formula & symmetry & method & result \\
\hline
InGaSe & P21/m & ML-r2SCAN meta-GGA & direction-averaged coefficient of linear thermal expansion (CLTE) at 300 K 20.6 ×10⁻⁶ K⁻¹ \\
Nb2Ge & I4/mcm & ML-r2SCAN, quasi-harmonic to first order & α_V/3 at 300 K (r2SCAN) 7.0 ×10⁻⁶ K⁻¹ \\
Sn3Ru2CoSc3 & P-62m & ML-r2SCAN meta-GGA & direction-averaged coefficient of linear thermal expansion (CLTE) at 300 K 10.8 ×10⁻⁶ K⁻¹ \\
VMnSe2 & C2/m & ML-r2SCAN, quasi-harmonic to first order & α_V/3 at 300 K (r2SCAN) 15.6 ×10⁻⁶ K⁻¹ \\
Rh4Ir3Mo3V2Ac3 & Pnma & ML-r2SCAN meta-GGA & direction-averaged coefficient of linear thermal expansion (CLTE) at 300 K 8.1 ×10⁻⁶ K⁻¹ \\
GaPt4La2P3 & P-4m2 & ML-r2SCAN, quasi-harmonic to first order & α_V/3 at 300 K (r2SCAN) 12.4 ×10⁻⁶ K⁻¹ \\
Pr2YFe6 & R3m & ML-r2SCAN meta-GGA & direction-averaged coefficient of linear thermal expansion (CLTE) at 300 K 13.4 ×10⁻⁶ K⁻¹ \\
Ni3V5TeSe9 & P2/m & ML-r2SCAN meta-GGA & direction-averaged coefficient of linear thermal expansion (CLTE) at 300 K 13.7 ×10⁻⁶ K⁻¹ \\